crystal	theory	mass density [g/cc]
a-S-Ga (18 at.% Ga, balance S)	an ML model of a learned potential	2.44
amorphous Al62Y38 oxide	an ML model of a learned potential	3.90
a-S-Ge-Sb (34 at.% Ge and 10 at.% Sb, balance S)	an ML model of a learned potential	3.46
a-Se-Te-Ge-Ga (29 at.% Te, 11 at.% Ge and 8 at.% Ga, balance Se)	an ML model of a learned potential	4.71
amorphous Si50Ti50 oxide	an ML model of a learned potential	2.95
amorphous aluminum silicon yttrium oxide (Al0.49Si0.34Y0.17O1.67)	an ML model of a learned potential	3.08
a-S-Ga-Sb (22 at.% Ga and 18 at.% Sb, balance S)	an ML model of a learned potential	3.72
Mg$_{0.47}$La$_{0.44}$Si$_{0.09}$O$_x$ glass	an ML model of a learned potential	4.78
a-Si-Sr-La-O (cation ratio Si:Sr:La = 77:14:9)	an ML model of a learned potential	2.93
amorphous yttrium silicon lanthanum oxide (Y0.53Si0.35La0.12O1.675)	an ML model of a learned potential	4.51
a-SiTaAlON (20.1 at.% Si, 8.8 at.% Ta, 7.7 at.% Al, 42.5 at.% O and 20.9 at.% N)	an ML model of a learned potential	4.13
a-Se-S-Sb (18 at.% S and 17 at.% Sb, balance Se)	an ML model of a learned potential	4.32